Machine-learning estimates, not calculations

polar orthorhombic HfO2, S interstitial in charge state 0 / surrogate r2SCAN / hopping barrier for long-range diffusion 0.93 eV
TiO2 in I41/amd, interstitial F diffusion, anatase, charge +1 / ML-predicted r2SCAN / long-range migration barrier 1.55 eV
bulk 2H-WSe2, Br in interstitial configuration in the -1 charge state / ML-predicted HSE06 / migration barrier 1.24 eV
HfSiO4, Mo interstitial [+3], zircon-type / estimated r2SCAN / migration enthalpy 1.08 eV
SiC in P63mc, vacancy-assisted Zn on C sites (with V_C) [+2], 4H / ML-r2SCAN / long-range migration barrier 4.23 eV
fcc Pt, Pt-site Cr with an adjacent Pt vacancy / ML-r2SCAN / long-range migration barrier 1.25 eV
Ge in Fd-3m, vanadium migration by the interstitial mechanism, diamond-cubic, charge 0 / ML-DFT-r2SCAN / migration barrier 0.9 eV
LiTaO3 in R3c, As hopping via vacancies, rhombohedral, on O's site, paired with a vacancy of O, charge -1 / surrogate r2SCAN / activation energy for migration 3.58 eV
ZrO2 in P21/c, Pt interstitial [+4], monoclinic / ML-predicted HSE06 / diffusion barrier 3.35 eV
InP (indium(III) phosphide), diffusion of interstitial vanadium, q=+2 / ML-estimated r2SCAN / migration barrier 1.36 eV
BeO in P63mc, Cu migration by the vacancy mechanism, wurtzite, on Be's site, paired with a vacancy of Be, charge -2 / estimated r2SCAN / activation energy for migration 1.85 eV
Si2N2O in Cmc21, S migration by the interstitial mechanism, orthorhombic, charge +2 / estimated r2SCAN / diffusion barrier 0.98 eV
Al2O3, Ta interstitial in charge state +1, corundum / ML-estimated r2SCAN / hopping barrier for long-range diffusion 2.95 eV
zinc-blende AlAs, Sb(i), q = +3 / surrogate r2SCAN / migration barrier 1.64 eV
Cu2O, Ge atom at an interstitial site with charge +4, cuprite / estimated HSE06 / migration barrier 0.88 eV
SnO2 in P42/mnm, interstitial K atom, q = +1, rutile / ML-HSE06 / migration energy 0.41 eV
Si in Fd-3m, vacancy-mediated Co diffusion, diamond-cubic, on Si's site, paired with a vacancy of Si, charge 0 / surrogate r2SCAN / migration energy 1.12 eV
Y3Al5O12, Ru in interstitial configuration with charge 0, garnet / surrogate HSE06 / rate-limiting migration barrier 0.97 eV
fluorite CaF2, interstitial Hf in the +4 charge state / ML-predicted r2SCAN / activation energy for migration 3.1 eV
NiSi in Pnma, O hopping via vacancies, orthorhombic, on Si's site, paired with a vacancy of Si / surrogate r2SCAN / energy barrier for diffusion (excluding formation) 1.83 eV
YF3, interstitial Te atoms carrying total charge +2, orthorhombic / ML-r2SCAN / migration barrier 1.28 eV
BAs in F-43m, Hf migration by the vacancy mechanism, zinc-blende, on B's site, paired with a vacancy of B, charge +1 / ML-estimated HSE06 / energy barrier for diffusion (excluding formation) 4.16 eV
YOF, +1 state of the interstitial Sb atom, rhombohedral / estimated HSE06 / energy barrier for diffusion (excluding formation) 1.5 eV
zinc-blende GaSb, Sn on the Ga site paired with a Ga vacancy in the +2 charge state / estimated r2SCAN / diffusion barrier 1.88 eV
wurtzite ZnO, 0 state of Se interstitial / estimated r2SCAN / activation energy for migration 0.82 eV
bixbyite In2O3, Ni_In + V_In complex in the +4 charge state / ML-estimated r2SCAN / activation energy for migration 2.77 eV
Y2O3 in Ia-3, -1 state of P_i, bixbyite / ML-predicted r2SCAN / long-range migration barrier 1.41 eV
La2O3, interstitial Ni atom in the +1 charge state, hexagonal / ML-estimated r2SCAN / migration energy 0.65 eV
ZnSe in F-43m, vacancy-mediated tantalum diffusion, zinc-blende, on Zn's site, paired with a vacancy of Zn, charge -2 / surrogate r2SCAN / hopping barrier for long-range diffusion 1.6 eV
bixbyite Sc2O3, Co(i)^+2 / surrogate r2SCAN / migration enthalpy 1.37 eV
C, mobile interstitial Cl [0], diamond-cubic / surrogate r2SCAN / migration barrier 1.71 eV
Ir, diffusing F interstitials, fcc / surrogate r2SCAN / migration enthalpy 1.18 eV